ML-DFT-r2SCAN predicts that RbNa2AlO3 [Pmmn] has a centroid of the phonon DOS of 312 1/cm. ML-DFT-r2SCAN gives Ba₂Ga₂AsPO₂ [P2₁, monoclinic] a centroid of the phonon DOS of 210 1/cm. ML-r²SCAN+U predicts that Ca₂Te₃O₈ [P6₃mc, hexagonal] has a centroid of the phonon DOS of 325 1/cm. ML-r²SCAN+rVV10 predicts that CsGaBr4 [P21/c] has a centroid of the phonon DOS of 105 1/cm. ML-r²SCAN+rVV10 predicts that Sr₄Si₂O [I4mm, tetragonal] has a centroid of the phonon DOS of 162 1/cm. ML-r²SCAN+U predicts that β-scandium oxyhydroxide has a centroid of the phonon DOS of 696 1/cm. ML-DFT-r2SCAN gives yttrium carbodiimide [R-3c, rhombohedral] a centroid of the phonon DOS of 583 1/cm. ML-DFT-r2SCAN gives KMnMoO4F [Pna21] a centroid of the phonon DOS of 316 1/cm. ML-DFT-r2SCAN gives Ru₂As₃P [Pm, monoclinic] a centroid of the phonon DOS of 232 1/cm. ML-DFT-r2SCAN gives Zn₂Co₃ReAsS₇ [P-43m, cubic] a centroid of the phonon DOS of 227 1/cm. ML-r²SCAN+U gives FeScO₂F₂ [C2/c, monoclinic] a centroid of the phonon DOS of 335 1/cm. ML-DFT-r2SCAN gives Cr₂Al₃ [I4/mmm, tetragonal] a centroid of the phonon DOS of 253 1/cm. ML-DFT-r2SCAN predicts that tantalum pentoxide [C2/m, monoclinic] has a centroid of the phonon DOS of 372 1/cm. ML-DFT-r2SCAN gives Ca₈NiN₄ [F-43m, cubic] a centroid of the phonon DOS of 239 1/cm. ML-DFT-r2SCAN gives Mg₂SnS₄ [Pnma, orthorhombic] a centroid of the phonon DOS of 217 1/cm. ML-r²SCAN+rVV10 gives CsK3Se2 [Pmc21] a centroid of the phonon DOS of 95 1/cm. ML-DFT-r2SCAN predicts that Al₂Si₂O₇ [C2/c, monoclinic] has a centroid of the phonon DOS of 540 1/cm. ML-r²SCAN+rVV10 gives Mn₂AlTe₃O₃ [Cm, monoclinic] a centroid of the phonon DOS of 247 1/cm. ML-r²SCAN+U gives Ba₃CaMg₄Si₄O₁₆ [P1, triclinic] a centroid of the phonon DOS of 419 1/cm. ML-DFT-r2SCAN predicts that Mg₂Hf₃S₈ [C2/m, monoclinic] has a centroid of the phonon DOS of 213 1/cm. ML-r²SCAN+U predicts that AgNi₂SO₆ [P1, triclinic] has a centroid of the phonon DOS of 406 1/cm. ML-DFT-r2SCAN gives BaHf6Mg3O16 [P-1] a centroid of the phonon DOS of 354 1/cm. ML-r²SCAN+U gives NiH₂P₂O₇ [C2/c, monoclinic] a centroid of the phonon DOS of 697 1/cm. ML-DFT-r2SCAN predicts that Na₂NbO₂(AsO₄) [C2/c, monoclinic] has a centroid of the phonon DOS of 360 1/cm. ML-DFT-r2SCAN gives LaAlGe₂ [P-3m1, trigonal] a centroid of the phonon DOS of 162 1/cm. ML-DFT-r2SCAN predicts that LiBe₂AlS₄ [Pna2₁, orthorhombic] has a centroid of the phonon DOS of 342 1/cm. ML-DFT-r2SCAN predicts that Mg2YCr3S8 [R-3m] has a centroid of the phonon DOS of 241 1/cm. ML-DFT-r2SCAN gives Lu₃B₅O₁₂ [Ia-3d, cubic] a centroid of the phonon DOS of 565 1/cm. ML-DFT-r2SCAN predicts that Ba₂YAg₂RuO₈ [P4/mbm, tetragonal] has a centroid of the phonon DOS of 268 1/cm. ML-DFT-r2SCAN gives LiAgBeAl₂S₅ [P2₁, monoclinic] a centroid of the phonon DOS of 285 1/cm. ML-DFT-r2SCAN gives Ba₂LiUMn₂CuS₉ [P3, trigonal] a centroid of the phonon DOS of 183 1/cm. ML-DFT-r2SCAN gives CsSn₄(VO₄)₃ [R3c, rhombohedral] a centroid of the phonon DOS of 333 1/cm.